These calculated values have been blurred a little, so none is exact

At the approximate HSE06 level, B on Mg's site in rock-salt MgO (remark: some electrons of B_Mg(-2) may be the host's own) shows a -1/-2 level, VBM-referenced of 6.2 eV.
According to approximate HSE06, a nearest-neighbor pair of Y at a Zr site and a N atom occupying an O site in HfZrO4 in Pc (an ordered alloy) (remark: the host may rearrange around N_O–Y_Zr(+4); N_O–Y_Zr(+4) may not be converged) has an energy of the +4/+3 transition above the valence band top of 0.81 eV.
At the approximate HSE06 level, the Si_Ga-O_i complex in β-Ga2O3 shows a binding energy for all-neutral constituents of 1.42 eV.
According to approximate HSE06, mobile interstitial B in the +1 charge state in SiC (3C) (remark: The lowest form's or the saddle's largest moves, in the smaller cell and then in HSE06, add up to over 0.8 Å, so HSE06's value is less sure) has a diffusion barrier (in all three dimensions) of 0.73 eV.